Machine-learning estimates for possibly hypothetical materials (not simulated directly):

With ML-r2SCAN, we obtain for W2Sn3O9 (C2, no. 5) a static dielectric constant of 35.3. With ML-HSE06 + spin-orbit coupling, we obtain for the Cd0.5625Mg0.4375S0.875Te0.125/Ga0.375In0.625As interface, (110) orientation, at the in-plane lattice constant of AlSb (remark: this method failed a lab check) an electron barrier from the first layer into the second of -0.72 eV. With ML-HSE06, we obtain for LaAl2CuGeBr12 (P42/mnm) a predicted band gap of 3.58 eV. With ML-r2SCAN, we obtain for the (110) surface of CaZnF4 (C2/c) a surface energy of 0.64 J/m². Calculations on a substitutional lanthanum impurity at the strontium site in SrGaBO3F2 (P-62c, no. 190) (at the chemical potential limit most favorable to the defect) with ML-r²SCAN with HSE06 band edges (remark: further charges may be stable) yield a formation energy with Fermi level in mid gap of -0.15 eV. With ML-r²SCAN+rVV10, we obtain for a neutral missing arsenic atom in As18H16S22 (P-1, no. 2) (under arsenic-rich conditions) a formation energy of 0.89 eV. Calculations on SnCuSbSe3 (P21/m, no. 11) with ML-HSE06 yield a predicted band gap of 0.82 eV. Calculations on YLa3O6 (R-3, no. 148) (temp. 300 K) with ML-r2SCAN yield an isotopically pure lattice thermal conductivity of 7.1 W/(m K). Calculations on Mn7P8O24 (Pm, no. 6) with ML-r2SCAN yield a predicted band gap of 2.50 eV. With ML-r²SCAN+rVV10 with HSE06 band edges, we obtain for ML WS2/As (01-12) (remark: this method failed a lab check) an electron barrier of 0.65 eV. With an ML model of the study of adsorption in HSE06 (starting from r²SCAN+rVV10's structures), we obtain for Pt3Pa(110) surface (Pm-3m, no. 221) an adsorption energy of S by HSE06 of -1.94 eV. Calculations on NaGeFeO4(110) surface (Imma, no. 74) with ML-r2SCAN yield an ionization energy of 4.97 eV. Calculations on a neutral missing tungsten atom in W3Be4 (I4/mmm, no. 139) (under tungsten-rich conditions) with ML-r2SCAN yield a formation energy of 2.50 eV. Calculations on AgCs3S2 (C2/m) with ML-r2SCAN yield a hole mass of 3.8 m_e. With ML-r²SCAN+rVV10 with HSE06 band edges, we obtain for the HfSe3 (101) [P21/m]/MgGeN2 (010) [Pna21] heterojunction a valence offset (film less substrate) of 1.73 eV. With ML-r2SCAN, we obtain for a Mn3Cu/amorphous Al2O3 gate stack (remark: a learned potential made the glass) a unrelaxed work of separation of 1.40 J/m².